# A fitted model's guesses (not first-principles results)

Crystal; Method; Remark; Wad (capped at 2γ_metal) [J/m2]
Pb(111) on Pd2Si(0001) (Fe2P structure); ML-r2SCAN+rVV10; this method failed a lab check; 0.9